Estimates, from a fitted model

Each compound, then its ML-estimated band gap [eV]
Cd0.1Hg0.9I2 is 2.53
Al0.5Ga0.5Te is 1.63
KTi2Bi0.9C0.1O6 is 3.35
Sr2PrVO6 is 2.91
BaCdSe2 is 2.29
Hg3AsSe4Cl is 2.15
Rb2MgSn is 0.59
Nb2S5 is 0.94
Li2ZrWO6 is 3.87
Ge0.7C0.3 is 1.13
NaGaSe2 is 2.93
AlBi2Se4Cl [C2/m] is 1.12
K2Ag2SnS4 is 2.55
MgCd4S4.4O0.6 is 2.62
K3Bi11S18 is 1.10
Ag2Hg3S4 is 1.78
Cs2Zn2.4Hg0.6Te4 is 2.09
BiGa3I12 is 2.21
K3Bi0.35Sb1.65Br9 is 2.38
Nd2Y6B9AsO28 is 5.51
Sr4CaO5 is 5.56
Zn0.89Cd0.11Te is 2.18
Sr3TiO4 is 1.44
Gd4Hf4AgSbO16 is 4.22
SrLaPO is 1.66
Y3La0.5Gd0.5O6 is 5.71
Cs4Cr5O17 is 2.27
C2N0.95P0.05S2Cl3 is 2.74
Lu2.92Yb0.08ONS2 is 2.69
Yb2NiO4 is 3.52
Rb0.99K0.01ScSe2O6 is 5.09
VAg(ClO4)2 is 2.56